Tb3Zn3Ge2Rh (Pm-3m); ML-r2SCAN meta-GGA; plasma frequency 2.78 eV
Al4Zn2Cu15Os3 (C2/m); ML-r2SCAN meta-GGA; plasma frequency 3.79 eV
Pd4Pt10Rh2Au5(100) surface (C2/c); an ML model of the study of adsorption in HSE06 (starting from r2SCAN's structures); adsorption energy of S by HSE06 -0.86 eV
Y2SrZnO7 (R3); ML-HSE06 hybrid DFT; electronic permittivity 3.38
MgSiB (R3m), Mg migration by the vacancy mechanism, path: the easiest; ML-r2SCAN on a learned potential's paths; migration barrier 0.91 eV
Mn3FeCo3Ge3Rh2(11-21) surface (P-62m); ML-r2SCAN meta-GGA; surface energy 1.65 J/m2
Au2Sn2Sb (Cc); ML-r2SCAN meta-GGA (remark: without LO-TO splitting); highest zone-center phonon 160 cm-1
SrInPtSi2 (I-4m2); ML-r2SCAN meta-GGA; predicted band gap 0.00 eV
(H5O2)(BF4) (P2_1/c); ML-r2SCAN+rVV10; shear modulus 8.2 GPa
Li3Mg2SbO6 (C2/m), manganese dopant on a magnesium site; ML-r2SCAN with HSE06 band edges (remark: further charges may be stable); transition level above valence band (+1/0) 2.97 eV
Ru2TaGe (Fm-3m); ML-r2SCAN+rVV10; bulk modulus 264 GPa
Sr2Li2CaGa12Fe (P6/mmm); ML-r2SCAN meta-GGA; plasma frequency 3.69 eV
crystalline TaAlN2 in contact with amorphous ZrO2, interfacial oxygen 4.5 nm⁻²; ML-r2SCAN meta-GGA (remark: a learned potential made the glass; this method failed a lab check); effective work function 3.90 eV
Sr3P14 (P2_1/c), carbon dopant on a phosphorus site, growth conditions giving the lowest defect formation energy; ML-r2SCAN with HSE06 band edges (remark: further charges may be stable); formation energy with Fermi level in mid gap 2.08 eV
1L-PdS2/graphite interface; ML-r2SCAN+rVV10 with HSE06 band edges (remark: this method failed a lab check); electron barrier 0.65 eV
Ta12SiGeBi2 (I4/mmm); ML-r2SCAN meta-GGA; predicted band gap 0.00 eV
glassy MgO-ZrO2 (28 mol% ZrO2, balance MgO); ML-r2SCAN+rVV10 (remark: a learned potential made the glass); density 3.90 g/cm³
Ge3N4 (germanium nitride) (Fd-3m), germanium on the nitrogen site; ML-r2SCAN with HSE06 band edges (remark: further charges may be stable); transition level above valence band (+1/0) 2.13 eV
Mn4V3Cr2Te6Ir18 (P3m1); ML-HSE06 hybrid DFT; predicted band gap 0.00 eV
FeIn2SnO6 (Ibca); ML-r2SCAN+U and HSE06; electronic permittivity 4.10
film of Ti3Rh5 on AlGaN2 (10-10); ML-r2SCAN meta-GGA; interface energy 1.34 J/m²
Sc4Ga5Al (P4/m); ML-r2SCAN meta-GGA; predicted band gap 0.00 eV
Ba2YBiO6 (P-1); ML-r2SCAN meta-GGA; electron effective mass 0.59 m_e
NaScO2 (10-14) (R-3m)/WSe2 (0001) (P6_3/mmc) interface; ML-r2SCAN+rVV10 (remark: this method failed a lab check); work of separation 0.39 J/m²
junction between In0.5625Al0.4375As0.0625P0.9375 and GaAs, (001) orientation, at the in-plane lattice constant of InP; ML-HSE06 with spin–orbit coupling (remark: this method failed a lab check); hole barrier from the first layer into the second -0.67 eV
Cu(In) alloy at 850 K; ML-r2SCAN meta-GGA; free energy of segregation to grain boundaries -0.54 eV
Ca2Mg9Zn2In9Ag2 (I4_1/amd); ML-r2SCAN meta-GGA; predicted band gap 0.00 eV
NaGa6Si24MoTe32 (Cm); ML-r2SCAN+rVV10; predicted band gap 0.25 eV
Pt6Al3Ge2Rh(10-1) surface (P2_1); ML-r2SCAN meta-GGA; surface energy 1.52 J/m2
ZnBiP14 (Pnma); ML-r2SCAN meta-GGA; formation energy -0.01 eV/atom
double-layer Ag2MoS4; ML-r2SCAN+rVV10 (remark: this method failed a lab check); work of separation 0.244 J/m²
Ti (10-11) (P6_3/mmc) contact to FeP2 (010) (Pnnm); ML-r2SCAN+rVV10 with HSE06 band edges (remark: this method failed a lab check); electron barrier 0.31 eV